Estimates for ideal, clean interfaces

Zr3Al3C5(0001) (P6_3/mmc) deposited on BeS(111)A (F-43m) | estimated r²SCAN+rVV10 (remark: this method failed a lab check: work of separation) | work of separation: 2.36 J/m²
I4/mcm Hf2Si(001) on Pm-3m SrMg(100) | estimated r²SCAN+rVV10 | work of separation: 2.33 J/m²
HfMo2(110) (Fd-3m) deposited on TaRu(101) (P4/mmm) | estimated r²SCAN+rVV10 | work of separation: 5.01 J/m²
LaCu2(10-10) (P6/mmm) deposited on V2B3(111) (Cmcm) | estimated r²SCAN+rVV10 | work of separation: 3.05 J/m²
YCu5(10-10) (P6/mmm) deposited on HfO2(010) (Pbca) | estimated r²SCAN+rVV10 (remark: this method failed a lab check: work of separation) | work of separation: 1.93 J/m²
Ti-terminated TiB2(0001) (aluminium diboride structure)–CoAl(110) interface | estimated r²SCAN+rVV10 (remark: this method has passed no lab check, and failed one on pairs that react) | work of separation: 4.88 J/m²
NiSb2(010) (Pnnm) deposited on Cu2ZnGeS4(001) (I-42m) | estimated r²SCAN+rVV10 (remark: this method failed a lab check: work of separation) | work of separation: 0.64 J/m²
YB4(100) (P4/mbm) deposited on AlTi4N3(0001) (P6_3/mmc) | estimated r²SCAN+rVV10 | work of separation: 3.07 J/m²
W(110) (Im-3m) deposited on SiGe(110) (F-43m) | estimated r²SCAN+rVV10 (remark: this method failed a lab check: work of separation) | work of separation: 3.85 J/m²
BiTi8O7(010) (Cmmm) deposited on GaO2H(100) (Pnma) | estimated r²SCAN+rVV10 (remark: this method failed a lab check: work of separation) | work of separation: 0.86 J/m²
P4/mmm TiAl(101) on Amm2 BaTiO3(100) | estimated r²SCAN+rVV10 (remark: this method failed a lab check: work of separation) | work of separation: 2.2 J/m²
P-3m1 Mg3Sb2(10-11) on P42/n Ag4SiO4(111) | estimated r²SCAN+rVV10 | work of separation: 1.53 J/m²
LaH2(110) (Fm-3m) deposited on ZrW2(100) (Fd-3m) | estimated r²SCAN+rVV10 | work of separation: 2.24 J/m²
Co2MnGa(111) (Fm-3m) deposited on Sb2TeSe2(0001) (R3m) | estimated r²SCAN+rVV10 (remark: this method failed a lab check: work of separation) | work of separation: 1.79 J/m²
P-62m Pd2Si(0001) on Cmcm TaB(010) | estimated r²SCAN+rVV10 | work of separation: 4.61 J/m²
P4/nmm NaMgAs(001) on R-3m RbNdS2(10-14) | estimated r²SCAN+rVV10 | work of separation: 0.68 J/m²
TaSi2(10-10) (P6_422) deposited on Hf5Al3N(10-10) (P6_3/mcm) | estimated r²SCAN+rVV10 | work of separation: 3.63 J/m²
V(100) (Im-3m) deposited on Fe3Si(100) (Fm-3m) | estimated r²SCAN+rVV10 | work of separation: 5.01 J/m²
TiH2(101) (I4/mmm) deposited on Zr3Al3C5(0001) (P6_3/mmc) | estimated r²SCAN+rVV10 | work of separation: 1.93 J/m²
NiGe(011) (MnP structure)–Nb(110) interface | estimated r²SCAN+rVV10 (remark: this method has passed no lab check, and failed one on pairs that react) | work of separation: 3.39 J/m²
Ti5Al2C3(0001) (R-3m) deposited on Pd7Se4(010) (P2_12_12) | estimated r²SCAN+rVV10 | work of separation: 4.46 J/m²
Zr3Te(101) (I-4) deposited on SrGa4(101) (I4/mmm) | estimated r²SCAN+rVV10 | work of separation: 2.56 J/m²
YB-terminated YB2(11−21) (aluminium diboride structure)–Zr(0001) interface | estimated r²SCAN+rVV10 (remark: this method has passed no lab check, and failed one on pairs that react) | work of separation: 3.47 J/m²
TaN(11-20) (P-62m) deposited on InAs(110) (F-43m) | estimated r²SCAN+rVV10 (remark: this method failed a lab check: work of separation) | work of separation: 0.73 J/m²